Predictions of a model fitted to DFT.

monoclinic CaLaCuTe3 in #11; ML-r²SCAN+SOC; CB spin-splitting coefficient α 0.0000 eV Å